| compound | symmetry | system | method | remark | result |
|---|---|---|---|---|---|
| Bi2Ir | P21/c | (10-2) surface | ML-r²SCAN+rVV10 | - | E_surf 1.08 J/m2 |
| amorphous Co74Ta20B6 alloy (at.%) | - | - | ML-r²SCAN | a learned potential made the glass | mass density 11.29 g/cc |
| Mn2O8Sr3 | R-3m | (10-17) surface, from the bulk band edges | ML-r²SCAN+U | - | ionisation energy 5.50 eV |
| ScTiVN3 | P3m1 | - | ML-r²SCAN | - | Drude plasma frequency 2.23 eV |
| Ba4Hg2S3Te3 | R3m | - | ML-r²SCANh | - | ΔHf -1.62 eV/atom |
| Ru | P63/mmc | dilute Sr dopant | ML-r²SCAN | - | ΔH_sol (elemental solute reference) 4.83 eV |
| H15C11SOF3 | Pnma | - | ML-r²SCAN+rVV10 | - | electron effective mass m* 5.7 mₑ |
| K3S3Se10Ta | C222 | - | ML-r²SCAN+rVV10 | - | effective mass of holes 2.09 mₑ |
| GaP–GaP0.5625As0.4375 heterointerface, (001) orientation, at the in-plane lattice constant of GaAs | - | - | ML-HSE06 with spin–orbit coupling | this method failed a lab check | band offset CBM(second layer) − CBM(first layer) 0.24 eV |
| CdCu3 | Pm-3m | (111) surface | ML-r²SCAN | - | *CH3 adsorption energy ΔE from r2SCAN 0.89 eV |
| Ac2Se2Te | Fddd | - | ML-GW (G0W0@r²SCAN) | - | estimated E_gap 3.01 eV |
| a-ZnO–GeO2–TiO2 (60 mol% ZnO, 21 mol% GeO2, 19 mol% TiO2) | - | - | ML-r²SCAN+rVV10 | a learned potential made the glass | mass density 4.98 g/cc |